non-crystalline Mn-Ga-Zr-Si (7 at.% Ga, 7 at.% Zr and 2 at.% Si, balance Mn); ML-r²SCAN (remark: a learned potential made the glass); ΔE_f 0.15 eV/atom
amorphous Ti49C51 at 2.449 g/cm³; ML-r2SCAN+rVV10 (remark: a learned potential made the glass); ΔE_f -0.38 eV/atom